Estimated by a model fitted to DFT

| Crystal | Functional | Remark | Work of separation [J/m^2] |
|---|---|---|---|
| bcc Mo(110)/trigonal Tm₂O₂S(0001) | ML-estimated r²SCAN+rVV10 | this method failed a lab check: work of separation | 2.21 |
| Fm-3m LaSe(100) on I4/m Hf5Te4(110) | ML-estimated r²SCAN+rVV10 | - | 0.84 |
| rutile RuO₂(100)/hexagonal PbI₂(0001) | ML-estimated r²SCAN+rVV10 | this method failed a lab check: work of separation | 0.26 |
| P-3m1 Ta2C(01-11) on Pm-3m ScPd3(111) | ML-estimated r²SCAN+rVV10 | - | 3.41 |